ML-r²SCAN predicts that Ni2InGe2 in Pmmn has a resistivity–mean free path product along the best axis of 11.7 ×10⁻¹⁶ Ω m².

ML-r²SCAN gives ScLaSb in I4/mmm an E_coh of 4.58 eV atom⁻¹.

ML-r²SCAN+rVV10 with HSE06 band edges predicts that a tetragonal Ba2TiSi2O8(100)/hexagonal BN(0001) junction has a conduction band discontinuity ΔEc (positive if higher in Ba2TiSi2O8) of -1.65 eV.

ML-r²SCAN predicts that CaNbRh2 in P4/mmm has a light transmittance τv of a 10 nm layer of 24.4 %.

ML-r²SCAN gives ZrAu2Zn in Pmmn an imaginary part of the interband dielectric function at 0.75 eV of 37.1.

ML-r²SCAN gives AlSn2Ru4Cr in P-3m1 a spin polarization ratio at the Fermi energy (absolute value) of 0.2 %.

ML-r²SCAN predicts that ScGa3Ag4Ca2 in P-4m2 has a minimum plasma frequency of 2.90 eV.

ML-r²SCAN gives Cu3IrNd in I4mm a reflectance (λ = 450 nm) of 55.3 %.

ML-r²SCAN gives Ga12TaCa10 in I-43m a maximum phonon gap width Δω_max of 9 cm^-1.

ML-r²SCAN+rVV10 predicts that C10H18CaF2N2O4 in P21/c has an estimated logarithmic volume derivative of the minimum direct bandgap of -0.02 eV.

ML-r²SCAN predicts that AlCr3C in Cmcm has a maximum phonon gap width Δω_max of 125 cm^-1.

ML-r²SCAN predicts that La2TcCu3Al4 in P-4m2 has an elastic tensor component C33 of 124 GPa.

ML-r²SCAN+U predicts that Ta2CoPb2O8 in C2/c has a normalized volume derivative of the magnetic moment, (V/M)(dM/dV) of 0.00.

ML-r²SCAN shifted to the HSE06 gap predicts that spinel ZnY2S4 has an estimated onset energy in excess of the band gap Eg of 0.777 eV.

ML-r²SCAN+U gives WCuO4 in Imma a magnetization of 0.001 T.

ML-r²SCAN + SOC predicts that Br2Se4 in P-1 has a valence-band spin splitting of 0.00 meV.

ML-r²SCAN+U gives Mn2TiS4 in Pnma (at 300 K) a median relaxation time of heat-carrying phonons of 7.5 ps.

ML-r²SCAN+rVV10 gives Pd(111) on TiO2(101) (anatase structure) an interfacial distance of 1.97 Å.

ML-r²SCAN predicts that La10V2Zn4Te2S3 in I4/mcm has an elastic tensor component C13 of 39 GPa.

ML-r²SCAN+rVV10 shifted to the HSE06 gap predicts that Bi12H28S4O2P2 in P-1 has a refractive-index anisotropy at 589 nm of 0.70.

ML-r²SCAN gives GaCsSi3P4 in P21/m a vibrational Helmholtz energy A_vib at 1000 K of -310 meV atom⁻¹.

ML-r²SCAN predicts that Sc2Ta2GaGe6P in Cm has an atomisation energy per atom including spin-orbit effects of 4.80 eV atom⁻¹.

ML-r²SCAN+rVV10 gives GaPSe2S2 in P1 a magnetic moment of 0.000 μ_B/atom.

ML-r²SCAN gives AlAg2Pd3 in Cmmm an atomisation energy per atom including spin-orbit effects of 4.07 eV atom⁻¹.